Machine-learning estimates, not calculations

Compound	Symmetry	System	Theory	Remark	Result
zinc-blende gallium arsenide	F-43m	Lu_Ga–Ge_Ga	ML-DFT-HSE06	-	association energy for neutral pair from neutral constituents (> 0 is attractive) 0.02 eV
wurtzite gallium nitride	P63mc	H_i–Te_N	estimated DFT-HSE06	-	association energy for neutral pair from neutral constituents (> 0 is attractive) 1.75 eV
alpha-germanium	-	N_i–B_Ge	ML-DFT-HSE06	shallow levels aren't counted	acceptor ionization energy (0/-) 0.69 eV
rutile titanium dioxide	-	Zn_Ti–Te_O	ML-predicted DFT-HSE06	-	association energy for neutral pair from neutral constituents (> 0 is attractive) 2.5 eV
alpha-alumina	R-3c	Sr_Al–Mn_Al	ML-predicted DFT-HSE06	-	association energy for Mn_Al^+ + Sr_Al^0 → (Mn_Al-Sr_Al)^+ (> 0 is attractive) 1.06 eV
4H-silicon carbide	-	H_i–Co_i	ML-estimated DFT-HSE06	shallow levels aren't counted	acceptor ionization energy (0/-) 3.09 eV
beta-Ga2O3	C2/m	S on O's site next to Sc on Ga's site	ML-DFT-HSE06	shallow levels aren't counted	transition level ε(4+/2+) measured from the VBM 1.23 eV
rutile SnO2	P42/mnm	interstitial Cu next to interstitial N	estimated DFT-HSE06	-	association energy for E_F at midgap (> 0 is attractive) 0.26 eV
diamond-cubic carbon	Fd-3m	Ru interstitial migration, charge state +1	ML-DFT-HSE06	-	migration barrier 2.65 eV
monoclinic hafnium oxide	P21/c	Fe_i–Be_i	ML-estimated DFT-HSE06	shallow levels aren't counted	transition level ε(4+/3+) measured down from the CBM 3.68 eV
wurtzite aluminum nitride	-	Zn_Al–W_Al	ML-predicted DFT-HSE06	-	association energy for W_Al^+ + Zn_Al^- → (W_Al-Zn_Al)^0 (> 0 is attractive) 0.6 eV
monoclinic ZrO2	P21/c	Lu on Zr's site next to interstitial Zr	estimated DFT-HSE06	-	association energy for Lu_Zr^- + Zr_i^- → (Lu_Zr-Zr_i)^2- (> 0 is attractive) 0.07 eV
diamond cubic Si	Fd-3m	interstitial Co next to interstitial Li	estimated DFT-HSE06	-	association energy for Co_i^0 + Li_i^+ → (Co_i-Li_i)^+ (> 0 is attractive) 0.13 eV
bixbyite scandium oxide	-	Nb_Sc–Mg_Sc	ML-DFT-HSE06	-	association energy for Mg_Sc^- + Nb_Sc^0 → (Mg_Sc-Nb_Sc)^- (> 0 is attractive) 0.09 eV
hexagonal boron nitride	P63/mmc	migration of the Br_N–V_N pair, charge state +3	surrogate DFT-r2SCAN	-	migration barrier 5.53 eV
IGZO	P2/m	Hf_In–Ca_In, ordered alloy phase	ML-predicted DFT-HSE06	shallow levels aren't counted	transition level ε(+/0) measured from the VBM 0.16 eV